ML-HSE06 hybrid DFT gives N18H14AuCl2PS (P-1) an estimated energy band gap of 3.23 eV.

ML-HSE06, on the structure from r²SCAN predicts that La₂Mg₄Si₃SnO₁₅ (Pna2₁, no. 33) has an ε_∞ (HSE06) of 3.11.